Predictions of a model fitted to DFT for possibly hypothetical materials (not first-principles results):

Crystal, Space group, Theory, Predicted band gap Eg [eV]
Si₈H₁₇N₅O₂, P-1, ML-HSE06, 5.4